Estimated by a model fitted to DFT

Crystal & Theory & Remark & Result \\
\hline
TiN(100)/V8N(100) & ML-estimated r2SCAN+rVV10 & - & work of interfacial separation 3.6 J/m2 \\
Sr(001) on SiC(110) (zinc blende structure) & ML-estimated r2SCAN+rVV10 & this method failed its lab check & work of separation (WoS) 1.92 J/m2 \\
Cmmm Ta5B6(010) on I-42d SiO2(110) & ML-estimated r2SCAN+rVV10 & this method failed a lab check: work of separation & work of interfacial separation 1.96 J/m2 \\
Zr2Ni(110)/CuAlSe2(101) & ML-estimated r2SCAN+rVV10 & this method failed a lab check: work of separation & work of interfacial separation 2.45 J/m2 \\
P63/mmc BN(0001) on P-3m1 Mg3Sb2(0001) & ML-estimated r2SCAN+rVV10 & - & work of interfacial separation 0.31 J/m2 \\
Fm-3m Au(100) on Pbcn W2C(010) & ML-estimated r2SCAN+rVV10 & - & work of interfacial separation 3.36 J/m2 \\
R-3c InF3(10-14) on Pca21 ZrO2(110) & ML-estimated r2SCAN+rVV10 & - & work of interfacial separation 2.6 J/m2 \\
MoB2(01−12) (rhombohedral MoB2 structure) covered by Y(0001) & ML-estimated r2SCAN+rVV10 & this method has passed no lab check, and failed one on pairs that react & work of separation (WoS) 3.59 J/m2 \\